Estimates, from a fitted model

For each compound: ML-estimated Debye temperature [kelvin]; ML-estimated Young's modulus [gigapascals]; ML-estimated heat conductivity [W/m·K]; ML-estimated mean atomic volume [Å³ per atom]
trigonal InSiSe3 (P-31m): 199 44.3 1.37 25.1
Ho4Ti2Te3O7: 278 101 2.12 17.17
HfFe6Si6: 586 300 4.52 12.16
NbVGa: 402 225 9.9 15.48
Mo2AlC: 510 280 27.5 12.98
PrCo2B2N: 493 229 20.1 11.29
Ta0.81Sc0.19Al3: 511 224 20.1 16.29
Ho7Au2: 170 60 2.53 27.4
Na2SiS3: 288 32.5 1.56 22.7
Gd3Co3.82Al0.18: 227 76 6.7 18.78
Sn4Ni7Si6: 373 158 46.4 15.01
ZnHg2O3 (Immm): 181 54 2.53 14.34
CeCo0.752Mn0.048Bi2: 178 79 1.25 25.8
Ca3Co(CN)3: 415 82 3.34 15.53
CaNi2Pb: 219 79 26.8 18.49
Zr5Ge2.7Ru0.3: 345 195 10.0 19.45